Surrogate-model predictions for materials that may not exist.

Crystal, Functional, Remark, Static dielectric constant ε0
amorphous Zr63N28H9 at 2.165 g/cm³, ML-r²SCAN, a learned potential made the glass, 17